Formula	Space group	Theory	Remark	Result
PtAg2Zn	Fm-3m	ML-r²SCAN	-	bulk resistivity at room temperature 3.99 μΩ cm
DyHf$_8$Nb$_8$Cr$_7$O$_{48}$	P$\bar{1}$	ML-r2SCAN+U	-	shear elastic modulus 101 GPa
InAs0.8125Sb0.1875/AlSb on GaSb(110)	-	ML-HSE06 + spin-orbit coupling	this method failed a lab check	VBO (first layer relative to the second layer) 0.00 eV
Ca$_3$Co$_2$Cu$_{17}$Ni (010) surface	Fmm2	ML-r²SCAN	-	work function Φ 3.77 eV
W(110) bonded to Mo-terminated cubic perovskite-type SrMoO$_3$(001)	-	ML-r2SCAN+rVV10	this method failed a lab check	ideal work of separation (W$_{sep}$) 3.29 J/m2
Tl$_2$PbI$_4$	C2/m	ML-r2SCAN+rVV10	-	m$_h$* 0.58 m_e
cubic BaF$_2$(110)/cubic Li$_2$AgSb(100)	-	ML-r2SCAN+rVV10 with HSE06 band edges	-	VBO (film relative to the substrate) -6.91 eV
V$_4$GaGeC$_2$ (10$\bar{1}$0) surface	P$\bar{6}$m2	ML-RPBE	-	O adsorption energy (RPBE) -0.95 eV